# Output of a DFT surrogate for possibly hypothetical materials (not calculations)

ML-r2SCAN+rVV10 run on tetragonal ZrCr5InTe9 (P4/nmm, no. 129), (103) surface finished: electron work function = 4.66 eV
ML-r2SCAN on a learned potential's paths run on orthorhombic Ba2Sn3O5 (Cmmm, no. 65), barium interstitial migration, ion charge: 2, path: the easiest finished: migration energy = 0.64 eV